ML estimates for materials that may not exist (not simulated directly)

At the ML-r²SCAN+rVV10 level, amorphous Te67Al30Ge3 oxide (remark: a learned potential made the glass) shows a formation energy of -1.65 eV/atom. According to ML-r²SCAN+rVV10, amorphous Si70B18Al12 oxide (remark: a learned potential made the glass) has a formation energy of -2.91 eV/atom. At the ML-r²SCAN+rVV10 level, a-TiZrAlOx (Ti:Zr:Al = 73:21:6) (remark: a learned potential made the glass) shows a formation energy of -3.38 eV/atom. According to ML-r²SCAN+rVV10, amorphous Pt81Hf16Pb3 oxide (remark: a learned potential made the glass) has a formation energy of -1.52 eV/atom.